Neural-network predictions.

## SrCuNi4SbAu (Cmmm)
ML-r2SCAN results
estimated energy gap: 0.00 eV

## Ba2Rh2Ga3 intermetallic (C2/m)
ML-r2SCAN results
estimated energy gap: 0.00 eV